N1 Sb3 Sc5 (P6$_3$/mcm, No. 193), Sc vacancy ($\mathrm{V_{Sc}}$) diffusion, path: the easiest by ML-r2SCAN on a learned potential's paths => migration barrier 1.80 eV
Sc3SbO6 (R-3), O migration by the vacancy mechanism, charge: -2, path: the easiest by ML-HSE06 on a learned potential's paths => migration barrier 0.99 eV